# Learned estimates of DFT results

Calculations on FeSb$_{3}$O$_{6}$ (R3c) with ML-r²SCAN+U yield a magnetic polarization J of 0.000 T.